Compound  Method  Remark  Electron Schottky barrier [eV]
ML SnS2/ZrTe2  ML-r2SCAN+rVV10 with HSE06 band edges  this method failed a lab check  0.28
ML MoSe2/ZrTe2  ML-r2SCAN+rVV10 with HSE06 band edges  this method failed a lab check  1.16
monolayer GeS on Mo(110)  ML-r2SCAN+rVV10 with HSE06 band edges  this method failed a lab check  1.04
ML WSe2/Sb(0001)  ML-r2SCAN+rVV10 with HSE06 band edges  this method failed a lab check  0.60
ML ZrS2/Ni(100)  ML-r2SCAN+rVV10 with HSE06 band edges  this method failed a lab check  0.54
ML MoSi2N4/Td-MoTe2  ML-r2SCAN+rVV10 with HSE06 band edges  this method failed a lab check  1.03
ML PtTe2/Pb(111)  ML-r2SCAN+rVV10 with HSE06 band edges  this method failed a lab check  0.62
ML antimonene/Au(100)  ML-r2SCAN+rVV10 with HSE06 band edges  this method failed a lab check  0.79
ML HfS2/NiTe2  ML-r2SCAN+rVV10 with HSE06 band edges  this method failed a lab check  0.28
ML PtTe2/Rh(111)  ML-r2SCAN+rVV10 with HSE06 band edges  this method failed a lab check  1.06
ML BiOCl/Sn(100)  ML-r2SCAN+rVV10 with HSE06 band edges  this method failed a lab check  -0.23
ML ZrSe3/Mg(10-10)  ML-r2SCAN+rVV10 with HSE06 band edges  this method failed a lab check  0.17
monolayer MoSSe (S side down) on Y(0001)  ML-r2SCAN+rVV10 with HSE06 band edges  this method failed a lab check  0.57
ML GeSe/NiSi2(111)  ML-r2SCAN+rVV10 with HSE06 band edges  this method failed a lab check  1.02
monolayer ZrNCl on Pb(111)  ML-r2SCAN+rVV10 with HSE06 band edges  this method failed a lab check  0.14
ML PtS2/Zr(10-10)  ML-r2SCAN+rVV10 with HSE06 band edges  this method failed a lab check  1.99